Estimates, from a fitted model

Columns: ML-estimated tensile modulus [GPa]; ML-estimated Debye temperature [K]; ML-estimated volume per atom V₀ [Å³]; ML-estimated incompressibility [GPa]
CdTiPt₂Sb₂: 114 237 21 120
Fe₁₀.₀₃Co₂.₂₇₂Ni₀.₅₆₈ (I4̄3m): 186 431 11.9 160
Zr3AlBrO: 145 330 18.3 120
Mn2RhB2: 276 520 9.9 190
Hf₀.₉₂Zr₀.₀₈C₀.₉₇: 440 569 12.8 240
Gd₃Nb₀.₃Ta₀.₇O₇: 190 414 13.7 140
Pr₂Sn₃O₉: 216 484 13.2 180
PrYO₃ (Pnma): 181 447 14.8 150